Estimated by a model fitted to DFT

Task: estimate the ML-estimated HSE06 result for the 0 state of S on interstitial sites in HfSiO4 (I41/amd) (zircon-type).
Answer: migration barrier 0.55 eV

Task: estimate the ML-estimated HSE06 result for the B_Si-Ni_i complex in 4H-SiC (remark: shallow levels aren't counted).
Answer: E(0/-1) − E_VBM 1.89 eV

Task: estimate the estimated HSE06 result for interstitial Na next to interstitial O in ceria (CeO2) (Fm-3m).
Answer: fixed-charge binding energy for Na_i(+1) + O_i(-2) → Na_i–O_i(-1) 0.68 eV

Q: What does ML-estimated HSE06 give for a complex of In on the Zr site and a Fe interstitial in monoclinic ZrO2 (remark: shallow levels aren't counted)?
A: The -2/-3 thermodynamic level (from VBM) is 5.16 eV.